Surrogate-model predictions for known or invented materials (not first-principles results).

We ran ML-r2SCAN+rVV10 on R-3m SrNiF6(11-20) with a Pm-3m CuAu3(100) overlayer and found that its shortest distance across is 1.94 Å. We ran ML-DFT-r2SCAN on monoclinic Ni7CrZn20Y20 (C2/m, no. 12) and found that its width of hyperbolic range is 0.000 eV.